Surrogate-model predictions

| formula | method | remark | work of separation [J/m²] |
|---|---|---|---|
| Pm-3m MgPd(111) on Pm-3m FeRh(110) | ML-predicted r²SCAN+rVV10 | - | 3 |
| Pm-3m ThRh3(100) on Fm-3m GdSb(100) | ML-predicted r²SCAN+rVV10 | - | 3.7 |
| Li₂O(111)/BaF₂(111) interface | ML-predicted r²SCAN+rVV10 | - | 0.3 |
| Zn(0001)/CuRhO₂(112̄0) interface | ML-predicted r²SCAN+rVV10 | this method failed a lab check: work of separation | 2 |